Properties predicted by machine learning for materials that may not exist.

[ML-r2SCAN with HSE06 band edges] KHF₂ (potassium hydrogen difluoride) (No. 140), In incorporated on the F sublattice (InF) (remark: further charges may be stable): donor level (0/+) above E_v = 5.52 eV